Rough figures, taken from calculations and perturbed at random

crystal, symmetry, system, functional, remark, result
zinc-blende CdTe, F-43m, Ga_Cd-V_Te pair, approximate HSE06, -, binding energy (positive if they attract) (between neutral defects) 0.51 eV
α-Al2O3, -, Mg substituting for Al paired with Y in place of one Al atom, approximate HSE06, -, stabilization energy of the pair in Mg_Al(-1) + Y_Al(0) → Mg_Al–Y_Al(-1) -0.39 eV
beta-Si3N4, -, nearest-neighbor pair of Ti on the Si site and C substituting for Si, approximate HSE06, -, binding energy of the neutral pair 0.35 eV
monoclinic ZrO2, -, Ga_Zr-Ga_Zr complex, approximate HSE06, -, complex binding energy with E_F at mid-gap 0.06 eV
"Hf0.5Zr0.5O2 in hafnia's polar orthorhombic form, with Hf and Zr in alternate (001) planes", -, O vacancy directly beside F substituting for O, approximate HSE06, -, pair binding energy (F_O(-1) + v_O(-2) → F_O–v_O(-3)) 0.63 eV
"In0.5Ga0.5As, with In and Ga in alternate (001) planes (the real alloy is mostly random)", -, S on the As sublattice and the Si_Ga substitutional defect on neighbouring sites, approximate HSE06, -, binding energy evaluated at mid-gap -0.44 eV
germanium, -, P substituting for Ge paired with a Ge vacancy, approximate HSE06, -, charge-conserving binding energy for P_Ge(+1) + v_Ge(-2) → P_Ge–v_Ge(-1) 0.85 eV
rutile GeO2, -, Si at a site normally held by Ge immediately neighbouring Si on the Ge sublattice, approximate HSE06, -, binding energy with the Fermi level at mid-gap 0.17 eV
4H-SiC, P63mc, P on the Si sublattice immediately neighbouring a single Be atom replacing Si, approximate HSE06, -, energy gain upon Be_Si(-2) + P_Si(+1) → Be_Si–P_Si(-1) 1.21 eV
bixbyite In2O3, -, Ga on In's site next to Hf on In's site, approximate HSE06, -, binding energy (attraction positive) for Ga_In(0) + Hf_In(+1) → Ga_In–Hf_In(+1) -0.19 eV
polar orthorhombic HfO2, Pca21, Al on Hf's site next to F on O's site, approximate HSE06, -, binding energy (positive if they attract) (between neutral defects) 5.36 eV
"crystalline InGaZnO4, with Ga and Zn ordered in rows", -, nearest-neighbour configuration of an extra H atom between lattice sites and a single F atom replacing O, approximate HSE06, -, binding energy (positive if they attract) (Fermi level at mid-gap) 0.22 eV
MgO, Fm-3m, nearest-neighbor pair of a V_Mg vacancy and substitutional F on the O sublattice, approximate HSE06, -, stabilization energy of the pair in F_O(+1) + v_Mg(-1) → F_O–v_Mg(0) 0.7 eV
zinc-blende ZnSe, -, vacancy on the Zn sublattice with an empty Zn lattice site as its nearest neighbour, approximate HSE06, v_Zn–v_Zn can rearrange into a lower defect, binding energy (positive if they attract) (Fermi level at the conduction band's bottom) -1.76 eV
"SiGe, ordered as zinc blende (the real alloy is random)", -, complex of a vacant Si site and interstitial F, approximate HSE06, v_Si–F_i(0) can rearrange into a lower defect; F_i can rearrange into a lower defect, E_B (neutral) 2 eV
wurtzite AlN, P63mc, Li_Al-Mg_Al complex, approximate HSE06, -, binding energy (positive if they attract) (Li_Al(-2) + Mg_Al(-1) → Li_Al–Mg_Al(-3)) -1.22 eV